Calculated results with some random noise added

Formula & Symmetry & System & Method & Remark & Result \\
\hline
C-type Y2O3 & - & first-neighbour pair formed by an interstitial O atom and a single Si atom replacing Y & approximate HSE06 & - & reaction energy gain for Si_Y(+1) + O_i(0) → Si_Y–O_i(+1) 0.58 eV \\
silicon & - & one Se atom in place of a host Si atom and a single Ga atom replacing Si side by side & approximate HSE06 & - & +1/0 thermodynamic level (from VBM) 1.19 eV \\
zinc-blende GaP & - & one Si atom in place of a host Ga atom immediately neighbouring Zn occupying one Ga site & approximate HSE06 & - & stabilization energy of the pair in Si_Ga(+1) + Zn_Ga(-1) → Si_Ga–Zn_Ga(0) 0.39 eV \\
Ge-I & - & boron on the germanium site next to sulfur on the germanium site & approximate HSE06 & - & binding energy of the neutral pair 0.83 eV \\
SnO & P4/nmm & Sb(i), q = +1, tetragonal & approximate HSE06 & - & activation energy for migration (within the (0 0 1) plane) 0.66 eV \\
wurtzite GaN & P63mc & nearest-neighbour configuration of a single P atom replacing N and one Be atom in an interstitial position & approximate HSE06 & the host may rearrange around P_N–Be_i(0) & thermodynamic charge transition level (+2/0) from the valence band 2.95 eV \\
2H-MoS2 & P63/mmc & nearest-neighbor pair of a vacant S site and substitutional F on the S sublattice & approximate HSE06 & F_S–v_S(+1) has its parts in two layers & equilibrium binding energy at the valence band's top 0.17 eV \\
Hf0.5Zr0.5O2 in hafnia's polar orthorhombic form, with Hf and Zr in alternate (001) planes & - & complex of Ga on the Hf site and a H atom at an interstitial site & approximate HSE06 & - & 0/-2 level relative to the VBM 4.92 eV \\
o-HfO2 & Pca21 & nearest-neighbour configuration of substitutional N on the O site and one H atom in an interstitial position & approximate HSE06 & - & +2/0 charge-state transition energy above the VBM 1.9 eV \\
BeO & - & +3 state of F on the O site paired with a O vacancy, wurtzite & approximate HSE06 & The guest and the vacancy have formal charges of one sign, so they may repel, and be kept together only by the definition & migration energy (within the (0 0 1) plane) 1.95 eV \\
HfSiO4 & I41/amd & substitutional Al on the Si site immediately neighbouring La substituting for Hf & approximate HSE06 & Al_Si–La_Hf can rearrange into a lower defect & reaction energy gain for Al_Si(0) + La_Hf(+1) → Al_Si–La_Hf(+1) -0.49 eV \\
α-quartz SiO2 & - & Hf on Si's site next to interstitial Cu & approximate HSE06 & - & fixed-charge binding energy for Hf_Si(0) + Cu_i(+1) → Hf_Si–Cu_i(+1) 0.16 eV \\
rock-salt MgO & - & complex of Ga occupying one Mg site and one Li atom in place of a host Mg atom at nearest-neighbour separation & approximate HSE06 & - & neutral binding energy 6.12 eV \\
cubic BN & - & vacancy of B next to a vacancy of N & approximate HSE06 & - & transition level above valence band (-1/-2) 3.04 eV \\
zircon, ZrSiO4 & - & Ta interstitial in the +5 charge state & approximate r2SCAN & - & migration barrier (along [0 0 1]) 2.12 eV \\
zinc-blende InP & F-43m & Se_P-H_i complex & approximate HSE06 & - & pair binding energy at total charge 0 0.03 eV \\
CuAu-I ordered InGaAs2 & P-4m2 & Si_In-V_In complex, an ordered alloy & approximate HSE06 & v_In can rearrange into a lower defect & binding energy for E_F pinned at the valence band's top 0.12 eV \\
monoclinic ZrO2 & - & extra O atom between lattice sites and the Si-on-Zr substitution on neighbouring sites & approximate HSE06 & the host may rearrange around Si_Zr–O_i(+2) & binding energy associated with Si_Zr(0) + O_i(+2) → Si_Zr–O_i(+2) 1.28 eV \\
4H-SiC & - & oxygen at a carbon site paired with a missing carbon atom & approximate HSE06 & - & thermodynamic charge transition level (+2/+1) from the valence band 1.03 eV \\
wurtzite AlN & - & Ge on Al's site next to Li on Al's site & approximate HSE06 & - & binding energy of the complex formed via Ge_Al(+1) + Li_Al(-1) → Ge_Al–Li_Al(0) 0.57 eV \\
α-Al2O3 & - & C replacing an Al atom next to N replacing an O atom & approximate HSE06 & C_Al–N_O(+4) has rearranged away from the named sites & location of ε(+4/0) above the valence band edge 1.52 eV \\
TiO2 & - & He on interstitial sites [0], anatase & approximate r2SCAN & - & migration barrier (in all three dimensions) 0.33 eV \\
α-quartz GeO2 & P3121 & nearest-neighbour pair of Hf occupying one Ge site and a single Hf atom replacing Ge & approximate HSE06 & - & binding energy (positive if they attract) (Hf_Ge(0) + Hf_Ge(+1) → Hf_Ge–Hf_Ge(+1)) 0.39 eV \\
YF3 & - & Ge on interstitial sites with charge 0, orthorhombic & approximate HSE06 & - & rate-limiting migration barrier (along [0 1 0]) 0.59 eV \\
Cu & Fm-3m & H migration by the interstitial mechanism, fcc & approximate r2SCAN & - & hopping barrier for long-range diffusion (in all three dimensions) 0.01 eV \\
rutile SnO2 & P42/mnm & Ga-on-Sn substitution as a nearest neighbour of N at a site normally held by O & approximate HSE06 & - & binding energy (positive if they attract) (Ga_Sn(-1) + N_O(0) → Ga_Sn–N_O(-1)) 0.07 eV \\
BAs & - & Ga_B-V_B pair [-3], zinc-blende & approximate r2SCAN & The r2SCAN search in 216 sites also met a path whose top is at only about 3.4 eV & long-range migration barrier (in all three dimensions) 3.46 eV \\
β-Ga2O3 & C2/m & aluminum atom occupying a gallium site next to magnesium in place of one gallium atom & approximate HSE06 & - & 0/-1 level relative to the VBM 1.2 eV \\